These calculated values have been blurred a little, so none is exact.

Next is a (11-21) grain boundary in Ru with interstitial C at site 1, where approximate r2SCAN (VASP, on a learned potential's structure, coarse mesh) puts the ΔE_seg per defect at -0.64 eV.
Within approximate HSE06 with spin–orbit coupling, the conduction band discontinuity ΔEc (positive if higher in the second layer) for the Al0.125Ga0.875P0.6875Sb0.3125/GaAs heterojunction, strained to GaAs (001) comes to -0.55 eV.
According to approximate HSE06, the barrier to migration along the (0 0 1) plane for diffusion of interstitial P in wurtzite beryllium oxide (q = +5) (remark: In r2SCAN another form that isn't compact lies up to 0.1 eV below the one that the barrier counts from) equals about 3.45 eV.
Result for diffusion of interstitial Li in rhombohedral lanthanum aluminate (q = +1), approximate r2SCAN level, energy barrier for three-dimensional migration: about 0.72 eV.
The short answer is that the approximate r2SCAN minimum segregation energy for carbon in molybdenum at 500 K is -2.5 eV.
Result for W migration by the vacancy mechanism in Ta (Im-3m, bcc, on Ta's site, paired with a vacancy of Ta), approximate r2SCAN level, vacancy–solute binding energy (positive values indicate attraction): about 0.1 eV.
As for a Fe substitutional on Ga neighboring a Zn substitutional on Ga in monoclinic gallium oxide, the (0/1+) level relative to the valence band maximum with approximate HSE06 comes out at about 1.43 eV.
Estimated ΔEm ([0 1 0] direction) for vacancy-assisted diffusion of substitutional S on O sites in β-gallium oxide (q = +2) (approximate HSE06): 1.86 eV.
The binding energy of the complex (positive if bound) for neutral defects for an Y substitutional on Ca neighboring a H interstitial defect in cubic calcium fluoride (Fm-3m), according to approximate HSE06, is about 3.8 eV.
